Surrogate-model predictions

ML-r²SCAN+rVV10 run on NbRh3(100) [Pm-3m]/TiIr3(100) [Pm-3m] stack finished: interface separation energy = 7.4 J/m²